Surrogate-model predictions

crystal & method & remark & result \\
\hline
Fd-3m YRh2(111) on Fm-3m TaN(100) & ML-r2SCAN+rVV10 & - & work of separation (WoS) 2.4 J m-2 \\
P6/mmm ThNi2(0001) on P63/mmc Ta2GaC(0001) & ML-r2SCAN+rVV10 & - & work of separation (WoS) 5.2 J m-2 \\
Pt3Sn(111) in contact with fluorite-type SrF2(111) & ML-r2SCAN+rVV10 & this method failed a lab check: a work of adhesion's change between two substrates & interfacial cleavage energy 0.5 J m-2 \\
P-3m1 ZrSe2(0001) on P63/mmc BaAgP(0001) & ML-r2SCAN+rVV10 & - & work of separation (WoS) 0.7 J m-2 \\
Nb3Pt(100) [Pm-3n]/YSi2(10-11) [P6/mmm] stack & ML-r2SCAN+rVV10 & - & work of separation (WoS) 3.6 J m-2 \\
P21212 Pd7Se4(110) on Pnma SrCO3(001) & ML-r2SCAN+rVV10 & this method failed a lab check: work of separation & work of separation (WoS) 0.7 J m-2 \\
Fm-3m Al(100) on I41md TaAs(001) & ML-r2SCAN+rVV10 & - & work of separation (WoS) 4 J m-2 \\
TiN(100) [Fm-3m]/Sr2NBr(10-11) [R-3m] stack & ML-r2SCAN+rVV10 & this method failed a lab check: work of separation & work of separation (WoS) 0.5 J m-2 \\